ML-r²SCAN gives glassy InGeAsTe (atomic ratio In:Ge:As:Te = 37:23:13:27) (remark: a learned potential made the glass) a static dielectric constant of 27.8.

ML-r²SCAN gives glassy GeSbTe (atomic ratio Ge:Sb:Te = 20:26:54) (remark: a learned potential made the glass) a static dielectric constant of 40.4.

ML-r²SCAN gives glassy Y14.7Si11.8Hf9.3O64.2 (remark: a learned potential made the glass) a static dielectric constant of 13.3.

ML-r²SCAN predicts that glassy La16.5Zr9.1Al8.7Hf7O35.8N22.9 (remark: a learned potential made the glass) has a static dielectric constant of 22.8.

ML-r²SCAN predicts that glassy Si23.2Nb13.1O33.1N30.6 (remark: a learned potential made the glass) has a static dielectric constant of 12.0.

ML-r²SCAN gives glassy In30.8Ge7.7O61.5 (remark: a learned potential made the glass) a static dielectric constant of 14.8.

ML-r²SCAN predicts that amorphous Hf54Al34La12 oxide (remark: a learned potential made the glass) has a static dielectric constant of 16.6.

ML-r²SCAN predicts that glassy Ti17.7Si10.7Hf5O66.7 (remark: a learned potential made the glass) has a static dielectric constant of 14.2.

ML-r²SCAN predicts that glassy Te19.4Nb7.9Bi5.6O67.1 (remark: a learned potential made the glass) has a static dielectric constant of 25.8.

ML-r²SCAN predicts that glassy Zr21.4Ti8.8Y3.7O66 (remark: a learned potential made the glass) has a static dielectric constant of 24.4.

ML-r²SCAN gives glassy Si20.7Al17.3Ca4.2O30N27.7 (remark: a learned potential made the glass) a static dielectric constant of 8.8.

ML-r²SCAN gives glassy Hf29.3Y9.8O35.9N25 (remark: a learned potential made the glass) a static dielectric constant of 22.9.

ML-r²SCAN gives glassy GaAsTeSe (atomic ratio Ga:As:Te:Se = 32:3:25:40) (remark: a learned potential made the glass) a static dielectric constant of 14.5.

ML-r²SCAN gives amorphous Co57Ti19Sc13Zr11 oxide (remark: a learned potential made the glass) a static dielectric constant of 18.8.

ML-r²SCAN gives amorphous W57Sr43 oxide (remark: a learned potential made the glass) a static dielectric constant of 10.4.

ML-r²SCAN predicts that glassy Ti13.5La11.1Ta9.1O66.3 (remark: a learned potential made the glass) has a static dielectric constant of 24.0.

ML-r²SCAN gives glassy Ti21.8Zr5.8Al4.8Si1.7O65.9 (remark: a learned potential made the glass) a static dielectric constant of 23.2.

ML-r²SCAN predicts that glassy Al33.2B6.8O60 (remark: a learned potential made the glass) has a static dielectric constant of 7.7.

ML-r²SCAN gives glassy Hf29.1Ba4.3Mg2.1O64.5 (remark: a learned potential made the glass) a static dielectric constant of 17.5.

ML-r²SCAN gives amorphous Si53Al26Ti15Co6 oxide (remark: a learned potential made the glass) a static dielectric constant of 6.22.

ML-r²SCAN gives glassy W16.7Zn11Mg5.7O66.7 (remark: a learned potential made the glass) a static dielectric constant of 11.1.

ML-r²SCAN predicts that amorphous Ti82Y18 oxide (remark: a learned potential made the glass) has a static dielectric constant of 29.3.

ML-r²SCAN gives glassy Hf21.9Si9.8La2O66.3 (remark: a learned potential made the glass) a static dielectric constant of 13.7.

ML-r²SCAN gives glassy InGeS (atomic ratio In:Ge:S = 8:25:67) (remark: a learned potential made the glass) a static dielectric constant of 7.7.